Estimates, from a fitted model

Caption: BaNd₂Fe₂O₇ unit cell. ML-estimated shear modulus μ: 72 GPa.